| compound | symmetry | system | method | remark | result |
|---|---|---|---|---|---|
| Hg₂I₃Cl | Pmm2, #25 | - | ML-r2SCAN+rVV10 | - | formation energy -0.4 eV per atom |
| V₄Tl₉K₃S₁₆ | P1, #1 | - | ML-HSE06 hybrid DFT | - | predicted band gap 2.3 eV |
| crystalline Nb₃TaC₄ gate electrode on HfO₂ | - | - | ML-r2SCAN meta-GGA | a learned potential made the glass | unrelaxed work of separation 1.7 J/m² |
| Sn₃Ir | Pnma, #62 | neutral tin-site vacancy, Sn-rich chemical potentials | ML-r2SCAN meta-GGA | - | formation energy 1.1 eV |
| Mg2Ag2Zn | C2/m | (110) surface | ML-r2SCAN meta-GGA | - | surface energy 0.9 J/m² |
| SrSn3S4 | Pm | - | ML-G0W0 with spin-orbit coupling | - | predicted band gap 1.2 eV |
| ThBa₂GeO₆ | C2, #5 | V_Ba migration, ion charge: 2, path: the easiest | ML-r2SCAN on a learned potential's paths | - | migration barrier 2.1 eV |
| In0.375Ga0.625As/AlAs on GaAs(001) | - | - | ML-HSE06+SOC | this method failed a lab check | electron barrier from the first layer into the second 0.4 eV |
| amorphous Ta2Sr2O7 on GaN | - | - | ML-r2SCAN with hybrid band edges | a learned potential made the glass; this method failed a lab check | electron barrier 1.9 eV |
| a-GeSiS (atomic ratio Ge:Si:S = 16:23:61) | - | - | ML-HSE06 hybrid DFT | a learned potential made the glass | predicted gap without tail states 3.1 eV |
| In12Al11Sn2P23 | Pm | - | ML-GW (G0W0@r2SCAN) | - | predicted band gap 1.1 eV |
| WTaLaO₆ | C2/m, #12 | - | ML-r2SCAN+U | - | static dielectric constant 23 |
| amorphous Si71Ge17Cu12 oxide | - | - | ML-r2SCAN with HSE06's shift | a learned potential made the glass; this method failed a lab check | predicted Tauc gap 5.4 eV |
| Ag2SbTe3 | Immm | - | ML-r2SCAN meta-GGA | - | plasma frequency 4.7 eV |
| (10-11)-oriented Al₂N₁₀ surface | R-3m, #166 | from the bulk band edges | ML-r2SCAN meta-GGA | - | ionization potential 7.0 eV |
| film of Sb(0001) on Cu₂HgSiTe₄(110) | - | - | ML-r2SCAN+rVV10 with HSE06 band edges | this method failed a lab check | electron barrier 0.3 eV |